ML-r2SCAN+U+rVV10 predicts that the rubidium silver strontium chloride Rb3AgSr2Cl8 in P-3m1, no. 164 has an electron DOS mass mde of 0.49 m_0.

ML-r2SCAN gives La3Mg3Ge2SbO14 in P321, no. 150 an electron DOS mass mde of 0.49 m_0.

ML-r2SCAN+rVV10 predicts that Cs4InAuBr3Cl3 in P-1, no. 2 has an electron DOS mass mde of 2.01 m_0.

ML-r2SCAN predicts that the thallium molybdenum oxide Tl2Mo4O9 in Pca2_1, no. 29 has an electron DOS mass mde of 5.4 m_0.

ML-r2SCAN gives NaSbS3 in Fd-3m an electron DOS mass mde of 0.72 m_0.

ML-r2SCAN+rVV10 gives H31C33SBr2N3O4 in P-1 an electron DOS mass mde of 8.5 m_0.

ML-r2SCAN+rVV10 predicts that Cs4KFeO2S in P4/mmm, no. 123 has an electron DOS mass mde of 1.17 m_0.

ML-r2SCAN+U predicts that LiZnPO4 in Cmcm, no. 63 has an electron DOS mass mde of 0.45 m_0.

ML-r2SCAN+rVV10 gives C12H9ClBr4OS in P-1, no. 2 an electron DOS mass mde of 5.5 m_0.

ML-r2SCAN+rVV10 gives CeUF2Br4 in P-6m2, no. 187 an electron DOS mass mde of 19.1 m_0.

ML-r2SCAN+rVV10 predicts that ZnIBr in P3m1 has an electron DOS mass mde of 0.45 m_0.

ML-r2SCAN+U gives FrGdW2O8 in C2/c an electron DOS mass mde of 6.1 m_0.

ML-r2SCAN+U gives GdZn7Ni12O31F in Cm, no. 8 an electron DOS mass mde of 2.10 m_0.

ML-r2SCAN+rVV10 predicts that Sr2SiO4 in P21 has an electron DOS mass mde of 0.45 m_0.

ML-r2SCAN predicts that NaPtIO6 in P-1, no. 2 has an electron DOS mass mde of 3.8 m_0.

ML-r2SCAN+rVV10 gives K3Li9U2S12 in P-1 an electron DOS mass mde of 18.8 m_0.

ML-r2SCAN+rVV10 predicts that Cs10O3F4 in I4/mmm, no. 139 has an electron DOS mass mde of 0.44 m_0.

ML-r2SCAN+U gives the barium manganese vanadium oxide Ba3Mn2VO9 in C2/m, no. 12 an electron DOS mass mde of 2.9 m_0.

ML-r2SCAN gives ZnSe3O9 in Cc, no. 9 an electron DOS mass mde of 5.4 m_0.

ML-r2SCAN+rVV10 gives LaAgTeSe in P2_1, no. 4 an electron DOS mass mde of 0.66 m_0.

ML-r2SCAN+rVV10 gives the barium calcium tin sulfide Ba2CaSnS4 in P2/m, no. 10 an electron DOS mass mde of 0.68 m_0.

ML-r2SCAN+rVV10 gives ordered K0.75Rb0.25PuHgTe3 in P-1, no. 2 an electron DOS mass mde of 9.1 m_0.

ML-r2SCAN+U predicts that the magnesium tungsten niobium oxide MgW2Nb2O12 in P1, no. 1 has an electron DOS mass mde of 2.56 m_0.

ML-r2SCAN+U predicts that Bi11Fe(PO4)12 in Pm has an electron DOS mass mde of 12.2 m_0.